ML-r²SCAN predicts that AgHgGaF6 (P-31c) (at 300 K) has a lattice thermal conductivity κ_pure of isotopically pure material of 1.00 W/mK.
ML-r2SCAN+rVV10 with HSE06 band edges gives the Ru(10-11)/1L-GeS junction (remark: this method failed a lab check) an E_c − E_F at the interface of 0.79 eV.
ML-r²SCAN predicts that AgNbOF4 (P21/c) (remark: without LO-TO splitting) has a highest Γ-point phonon frequency of 890 cm-1.
ML-r²SCAN gives MgAg6Ge2 (P4/mmm) a bulk modulus B of 87 GPa.
ML-r²SCAN gives the (001) surface plane of SrBi6O4(PO4)4 (P-1) (from the bulk band edges) an ionisation energy of 6.14 eV.
ML-r2SCAN+rVV10 predicts that BaZnBe2O4 (P-62c) has a bulk modulus B of 140 GPa.
ML-r²SCAN gives a neutral vanadium-site vacancy in Nb5VMn4 (P4/mmm) (V-rich) a defect formation enthalpy ΔH_f of 2.43 eV.
ML-r²SCAN gives a neutral O-site vacancy in LaTlHf2O7 (P212121) (O-rich) a defect formation enthalpy ΔH_f of 2.35 eV.
an ML model of a dielectric-dependent hybrid with spin–orbit coupling predicts that the junction between AgNbO3 and Ca0.5Pb0.5Hf0.5Ge0.5O3, strained to AgNbO3 (001) (remark: this method failed a lab check) has an E_c(Ca0.5Pb0.5Hf0.5Ge0.5O3) - E_c(AgNbO3) of 2.55 eV.
ML-HSE06 predicts that Gd2BiSc(BO3)4 (P1) has an estimated VBM–CBM gap of 5.47 eV.
ML-r2SCAN+rVV10 gives Pb5HfO8 (P21212) a bulk modulus B of 48.5 GPa.
ML-r²SCAN predicts that Ca3Sb3MoAs3O18 (P-1) has a CBM effective mass of 6.0 m₀.
ML-r²SCAN predicts that N in Au at 750 K has a GB segregation free energy of -0.31 eV.
ML-r2SCAN+rVV10 gives a Bi4Ge3O12(100) [I-43d]/HfGeTe4(010) [Cmc21] junction (remark: this method failed a lab check) an ideal work of separation of 0.30 J/m^2.
ML-r2SCAN+rVV10 predicts that the (010) surface plane of Mg3O2S (Immm) has an ionisation energy of 4.84 eV.
ML-r2SCAN+rVV10 gives Cd2GeTeSe3 (P1) a shear modulus μ of 15.7 GPa.